Surrogate-model predictions

* cubic Ag(111)/orthorhombic Y$_3$Ge$_5$(010): ML-predicted r2SCAN+rVV10 ideal work of separation 1.6 J/m²
* cubic TiIr$_3$(111)/orthorhombic CoGe$_2$(110): ML-predicted r2SCAN+rVV10 ideal work of separation 4 J/m²
* hexagonal WN(0001)/cubic ThTe(110): ML-predicted r2SCAN+rVV10 ideal work of separation 4.2 J/m²
* cubic Cu(111)/cubic NaI(110): ML-predicted r2SCAN+rVV10 (remark: this method failed a lab check: work of separation) ideal work of separation 0.6 J/m²
* Cr(110)/zabuyelite-type Li$_2$CO$_3$(001) stack: ML-predicted r2SCAN+rVV10 (remark: this method failed a lab check: a work of adhesion's change between two substrates) ideal work of separation 0.4 J/m²
* cubic InSb(100)/orthorhombic Ca$_2$Ge(100): ML-predicted r2SCAN+rVV10 ideal work of separation 1.4 J/m²
* cubic YSe(100)/cubic ZnSe(110): ML-predicted r2SCAN+rVV10 (remark: this method failed a lab check: work of separation) ideal work of separation 0.6 J/m²
* cubic LiTl(100)/rhombohedral AlF$_3$(10$\bar{1}$4): ML-predicted r2SCAN+rVV10 (remark: this method failed a lab check: work of separation) ideal work of separation 0.9 J/m²
* hexagonal Hf$_5$Si$_3$(10$\bar{1}$0)/orthorhombic Gd$_3$NbO$_7$(100): ML-predicted r2SCAN+rVV10 (remark: this method failed a lab check: work of separation) ideal work of separation 2.7 J/m²
* hexagonal MoS$_2$(0001)/cubic BP(111)A: ML-predicted r2SCAN+rVV10 ideal work of separation 1 J/m²
* cubic ZrW$_2$(100)/rhombohedral LaAlO$_3$(01$\bar{1}$2): ML-predicted r2SCAN+rVV10 (remark: this method failed a lab check: work of separation) ideal work of separation 2.8 J/m²
* cubic Al(110)/trigonal ZrSe$_2$(0001): ML-predicted r2SCAN+rVV10 (remark: this method failed a lab check: work of separation) ideal work of separation 0.7 J/m²